Estimates, from a fitted model

For each compound: ML-estimated band gap [eV]; ML-estimated shear modulus [GPa]
SrCa0.08Ce0.92O3 (strontium calcium cerium oxide) is 3.8, 57
SnSbI is 1.1, 13.1
CsEr2SbS7 is 2.2, 16.9
HfTe0.2O1.8 is 3.0, 77
SrGd2Fe3S7 (strontium gadolinium iron sulfide) is 0.8, 34.7
Na2RuSe3 (sodium ruthenium selenide) is 0.59, 15.2
GaK3Se3 (gallium potassium selenide) is 2.8, 8.7
Rb2AgBi0.71Sb0.29Br6 is 2.1, 8.3
Sn0.2Ca0.8S is 2.5, 36.8
Dy3AlS5.75Se0.25 is 2.8, 33.8
Na3SbOsS6 is 1.2, 15.2
NdCrIn6O12 (neodymium chromium indium oxide) is 2.9, 67
LiYbS2O6 is 3.1, 23.7
monoclinic Bi4PbO8 (bismuth lead oxide) (C2/m) is 2.2, 35.0
Al1.65Ga0.35O3 (aluminum gallium oxide) is 7.7, 132
Co0.1Zn0.9O2 (cobalt zinc oxide) is 2.9, 35.1